crystal & symmetry & system & theory & remark & result \\
\hline
Ga & I4/mmm & dilute Fe solute & ML-r²SCAN & - & solution energy E_sol (elemental solute reference) 0.42 eV \\
tetragonal CuGaIrSr & No. 119 & - & ML-r²SCAN & - & ΔHf -0.32 eV per atom \\
CuIn3P2Se2 & P-4m2 & In on Cu's site & ML-r2SCAN with HSE06 band edges & further charges may be stable & (+/0) level relative to the valence band maximum 0.86 eV \\
Fm-3m TaC(100)/Pnma Sb2S3(100) interface & - & - & ML-r2SCAN+rVV10 with HSE06 band edges & this method failed a lab check & φBn 0.20 eV \\